Estimates for ideal, clean interfaces

{"formula": "Cu3Al(001) [Pmmn]/tungsten(110) [Im-3m] interface", "xc": "ML-estimated r²SCAN+rVV10", "work of separation [J/m²]": 4}
{"formula": "cadmium germanium arsenide (110) [I-42d]/xenon tetrafluoride (10-2) [P2_1/c] interface", "xc": "ML-estimated r²SCAN+rVV10", "work of separation [J/m²]": 1.2}
{"formula": "arsenic(0001) [R-3m]/tantalum trisulfide (10-1) [P2_1/m] interface", "xc": "ML-estimated r²SCAN+rVV10", "work of separation [J/m²]": 0.2}
{"formula": "cadmium diarsenide (100) [I4_122]/lanthanum fluorosulfide (001) [P4/nmm] interface", "xc": "ML-estimated r²SCAN+rVV10", "work of separation [J/m²]": 0.6}